Machine-learning estimates, not calculations

Task: estimate the ML-predicted HSE06 result for N on O's site next to Te on O's site in HfO2 [Pca21].
Answer: binding energy of the complex formed via N_O(-1) + Te_O(0) → N_O–Te_O(-1) 0.24 eV